# Estimates from a network trained on simulations for materials that may not exist

| compound | symmetry | theory | remark | glass limit of κ_lat [W m-1 K-1] |
|---|---|---|---|---|
| tetragonal Ni7As2Te | I4/mmm, No. 139 | ML-r²SCAN+rVV10 | probably metallic, and in good metals electrons carry most of the heat | 0.96 |